Surrogate-model predictions for possibly hypothetical materials (not calculations):

[ML-r2SCAN] EuLiPS4 in I41/acd, tetragonal, T = 300 K: lattice thermal conductivity without isotope scattering = 1.09 W m⁻¹ K⁻¹
[ML-r²SCAN+U] FeCr2Mg2RaB3O12 in P2/c, monoclinic, T = 300 K: lattice thermal conductivity without isotope scattering = 6.6 W m⁻¹ K⁻¹
[ML-r2SCAN] Al2RbF7 in P2/m, monoclinic, T = 300 K: lattice thermal conductivity without isotope scattering = 2.86 W m⁻¹ K⁻¹
[ML-r2SCAN] CuLaBaO3 in Pnma, orthorhombic: average LTC at 300 K excluding isotope scattering, from r2SCAN Boltzmann transport calculations = 2.28 W m⁻¹ K⁻¹
[ML-r²SCAN+rVV10] Ga4HgAs4Se in Imm2, orthorhombic, temperature: 300: average LTC at 300 K excluding isotope scattering, from r2SCAN Boltzmann transport calculations = 4.0 W m⁻¹ K⁻¹
[ML-r2SCAN] Si3N4 in P-43m, cubic, temperature: 300: average LTC at 300 K excluding isotope scattering, from r2SCAN Boltzmann transport calculations = 227 W m⁻¹ K⁻¹
[ML-r2SCAN] ZnBe3NaGe3Sb7 in I-42d, tetragonal: average LTC at 300 K excluding isotope scattering, from r2SCAN Boltzmann transport calculations = 4.8 W m⁻¹ K⁻¹
[ML-r2SCAN] Zn2GeTe4 in I-42m, tetragonal, T = 300 K: lattice thermal conductivity without isotope scattering = 4.6 W m⁻¹ K⁻¹